Calculated results with some random noise added

approximate HSE06 gives the Al_Zr-H_i complex in monoclinic ZrO2 a pair binding energy at total charge +1 of 0.23 eV. approximate HSE06 predicts that F on O's site next to F on O's site in hafnon, HfSiO4 (remark: the host may rearrange around F_O–F_O(-2); the host may rearrange around F_O(-1)) has an energy gain upon F_O(-1) + F_O(-1) → F_O–F_O(-2) of -0.68 eV. approximate HSE06 gives a nearest-neighbor pair of a Sc atom occupying a Si site and Sc at a Si site in 4H-SiC (remark: at or just beyond a band edge in HSE06) an energy of the +1/0 transition above the valence band top of 0.21 eV. approximate HSE06 gives the Si_Al substitutional defect with Si at a site normally held by Al as its nearest neighbour in θ-Al2O3 (space group C2/m) a binding energy with pair and constituents neutral of 1.37 eV. approximate HSE06 gives Al on Si's site next to interstitial C in silicon (remark: Al_Si–C_i(+1) can rearrange into a lower defect; Al_Si–C_i can rearrange into a lower defect) a transition level below conduction band (+1/0) of 1.13 eV. approximate HSE06 predicts that one O atom in place of a host As atom and the Al monovacancy on neighbouring sites in B3 AlAs (remark: v_Al(+1) can rearrange into a lower defect; v_Al can rearrange into a lower defect) has an equilibrium binding energy at the valence band's top of 1.63 eV. approximate HSE06 predicts that Be on the Al sublattice and a vacancy on the N sublattice on neighbouring sites in wurtzite AlN has a ε(+1/0) − E_V of 1.65 eV. approximate HSE06 gives a nearest-neighbor pair of an extra, interstitial H atom and P replacing a S atom in 2H-MoS2 (space group P63/mmc) a binding energy (positive if they attract) (P_S(-1) + H_i(+1) → P_S–H_i(0)) of 1.27 eV.